Learned estimates of DFT results for materials that may not exist (not calculations):

compound; symmetry; system; method; ΔEf [eV]
Ce2HgTe; #194; neutral missing Te atom (v_Te), under tellurium-rich conditions; ML-LDA; 4.46
NaAgSb2O4; #56; neutral missing O atom (v_O), under oxygen-rich conditions; ML-HSE06; 3.11
SrCuSeF; #129; neutral missing Sr atom (v_Sr), under strontium-rich conditions; ML-r2SCAN; 5.12
Cu2CdIn2Se5; #8; neutral missing Se atom (v_Se), under selenium-rich conditions; ML-r²SCAN+rVV10; 2.09
NaPt2; #227; neutral missing Pt atom (v_Pt), under platinum-rich conditions; ML-r2SCAN; 1.73
Sc2SnO5; #62; neutral missing O atom (v_O), under oxygen-rich conditions; ML-r2SCAN; 3.24
SrCaLu2O5; #36; neutral missing O atom (v_O), under oxygen-rich conditions; ML-r2SCAN; 6.88
BaSnO3; #15; neutral missing O atom (v_O), under oxygen-rich conditions; ML-r2SCAN; 3.37
Ba2Sr5Sn2S9; #8; neutral missing S atom (v_S), under sulfur-rich conditions; ML-r²SCAN+rVV10; 3.85
EuIr2Ge2; #129; neutral missing Ge atom (v_Ge), under germanium-rich conditions; ML-r2SCAN; 1.98
Ba3MgIr2O9; #194; neutral missing O atom (v_O), under oxygen-rich conditions; ML-r2SCAN; 2.88
FeCoAlB2; #38; neutral missing B atom (v_B), under boron-rich conditions; ML-r2SCAN; 0.26
MnCoAs2; #164; neutral missing Co atom (v_Co), under cobalt-rich conditions; ML-r2SCAN; 0.75
Y6Si2SbS3; #12; neutral missing S atom (v_S), under sulfur-rich conditions; ML-r²SCAN+rVV10; 5.21
Nb6Co7; #166; neutral missing Co atom (v_Co), under cobalt-rich conditions; ML-r2SCAN; 2.23
Lu2NiO5; C2/m; neutral Lu vacancy, Lu-rich; ML-r²SCAN+U; 13.25
HgZn7S8; #156; neutral missing Hg atom (v_Hg), under mercury-rich conditions; ML-r2SCAN; 2.33
Ca4PS2; #63; neutral missing S atom (v_S), under sulfur-rich conditions; ML-r2SCAN; 5.19
Hg3In; #59; neutral missing In atom (v_In), under indium-rich conditions; ML-r2SCAN; 0.36
CoPt3Cu2; #123; neutral missing Co atom (v_Co), under cobalt-rich conditions; ML-r2SCAN; 1.32
ScZnIn2; #123; neutral missing Sc atom (v_Sc), under scandium-rich conditions; ML-r²SCAN+rVV10; 2.18
VMo; Pm-3m; neutral V vacancy, V-rich; ML-r2SCAN; 3.58
PbBiO(AsO4); #12; neutral missing O atom (v_O), under oxygen-rich conditions; ML-r2SCAN; 2.28
Zn2InCu2Pd; I41/amd; neutral Pd vacancy, Pd-rich; ML-r2SCAN; 1.51